Task: estimate the ML-r2SCAN meta-GGA result for Ga<sub>2</sub>Mg<sub>2</sub>Ru (space group I4/mmm, tetragonal).
Answer: visible light transmission (VLT) through a 10 nm film 20.9 %

Task: estimate the ML-r2SCAN meta-GGA result for SrMg<sub>2</sub>Zn (space group Cmcm, orthorhombic).
Answer: longitudinal acoustic velocity 4.23 km s⁻¹

Task: estimate the ML-r2SCAN meta-GGA result for CsLaO<sub>2</sub> (space group C2/c, monoclinic).
Answer: combined IR intensity of all vibrational modes 2881 km/mol

Q: What does ML-r2SCAN meta-GGA give for CaTh2Zr2O9 (space group Pca21)?
A: The modulus of elasticity in tension is 206 GPa.